Estimated by a model fitted to DFT

Formula; Space group; System; Theory; Remark; (2+/+) level's depth below the conduction band minimum [eV]
wurtzite AlN; P63mc; Ga on Al's site next to W on Al's site; ML-predicted HSE06; shallow levels aren't counted; 3.1
3C-SiC; #216; Br-P pair (BrSi–PSi); ML-HSE06; shallow levels aren't counted; 0.52